Machine-learning estimates, not calculations

crystal & method & work of separation [J/m²] \\
\hline
I4/mmm Pa(110) on I4/mcm W5Si3(101) & ML-r2SCAN+rVV10 & 4.22 \\
B2 YAg(110) on a cubic Ni$_3$Ge(100) substrate & ML-r2SCAN+rVV10 & 3.87 \\